Surrogate-model predictions

Task: estimate the ML-HSE06 result for the 1NN complex of Li occupying one Ga site with a single Y atom replacing Ga in β-Ga2O3 in C2/m (remark: shallow levels aren't counted).
Answer: ε(-1/-2) measured down from the conduction band edge 2.44 eV

Q: What does ML-predicted HSE06 give for an extra, interstitial K atom beside a F_i interstitial in low quartz (SiO2) (remark: shallow levels aren't counted)?
A: The CBM-referenced depth of ε(+1/0) is 6.85 eV.

Q: What does ML-predicted HSE06 give for C occupying one O site paired with one N atom in an interstitial position at nearest-neighbour distance in anatase (TiO2) (remark: shallow levels aren't counted)?
A: The E_C − ε(+5/+3) is 1.37 eV.

Task: estimate the ML-estimated DFT-HSE06 result for a beryllium-for-zirconium substitution next to a vanadium interstitial defect in baddeleyite (ZrO2) (remark: shallow levels aren't counted).
Answer: double acceptor level (2−/1−) below E_c 0.5 eV

Q: What does estimated HSE06 give for one Cl atom in an interstitial position as a nearest neighbour of the Br-on-Si substitution in silicon (remark: shallow levels aren't counted)?
A: The E_C − ε(+1/0) is 0.39 eV.

Task: estimate the ML-HSE06 result for a nearest-neighbor pair of a W atom occupying a Hf site and Hf replacing an O atom in HfO2 in Pca21 (remark: shallow levels aren't counted).
Answer: transition level below conduction band (-1/-2) 1.6 eV

Q: What does ML-estimated HSE06 give for a complex of a N atom occupying a Ga site and a Na interstitial in wurtzite GaN in P63mc (remark: shallow levels aren't counted)?
A: The 0/-1 thermodynamic level below the CBM is 0.08 eV.

Q: What does surrogate HSE06 give for the Re_Al-Cr_i pair in corundum (Al2O3) (remark: shallow levels aren't counted)?
A: The energy of the +3/+2 transition below the conduction band bottom is 5.46 eV.

Task: estimate the estimated HSE06 result for La on Si's site next to Mg on Si's site in beta-Si3N4 (remark: shallow levels aren't counted).
Answer: distance of the -2/-3 level below the conduction band 2.99 eV

Q: What does surrogate HSE06 give for the Ti_La substitutional defect in the first coordination shell of W at a site normally held by La in hexagonal La2O3 (remark: shallow levels aren't counted)?
A: The distance of the 0/-1 level below the conduction band is 0.9 eV.